# Output of a DFT surrogate for known or invented materials (not simulated directly)

## triclinic In1 La1 Te2 in P-1
ML-r2SCAN+rVV10 shifted to the HSE06 gap results
refractive index at long wavelengths: 3.44

## orthorhombic Ag3 Cu3 In2 S4 in Pnnm
ML-r2SCAN shifted to the HSE06 gap results
refractive index at long wavelengths: 3.13

## monoclinic YB3O6 (yttrium metaborate) in C2/c
ML-r2SCAN shifted to the HSE06 gap results
refractive index at long wavelengths: 1.71

## K6H4S in Cmcm
ML-r2SCAN+rVV10 shifted to the HSE06 gap results
refractive index at long wavelengths: 1.68